Rough figures, taken from calculations and perturbed at random

* monoclinic HfO2 (P21/c), C-on-O substitution paired with the Lu-on-Hf substitution at nearest-neighbour distance: approximate HSE06 binding energy for C_O(+1) + Lu_Hf(-1) → C_O–Lu_Hf(0) 0.65 eV